ML estimates

monoclinic Al$_2$GaO$_6$Sc in P2/c, No. 13, at 300 K / ML-r2SCAN / lattice thermal conductivity (c) 12.3 W/(m K)
orthorhombic Ge$_3$O$_8$Sn in Immm, No. 71, bismuth at the tin position / ML-r2SCAN, against HSE06's band edges / defect's deepest level, from the nearer band edge 0.97 eV
rhombohedral HfO$_{12}$TaV$_3$ in R3c, No. 161 / ML-r2SCAN shifted to the HSE06 gap / Abbe number 17.8
Ag2GaFeO4 in I-4, at 300 K / ML-r2SCAN / four phonon percent of heat carrying phonons scattering 35.1
Zr18Mo8B3 in C2/m / ML-r2SCAN / mean interband ε2 from 800 to 2500 nm 53.4
triclinic Cl$_2$H$_{22}$MgN$_{10}$O$_6$S$_{12}$ in P$\bar{1}$, No. 2 / ML-r2SCAN+rVV10 / distance to the next conduction band 0.05 eV
LiYSn in P63mc / ML-r2SCAN / lowest plasma frequency 1.55 eV
tetragonal CoNi$_2$Zn$_4$ in I4/mmm, No. 139 / ML-r2SCAN / plasmonic quality −ε1/ε2 at 633 nm 0.51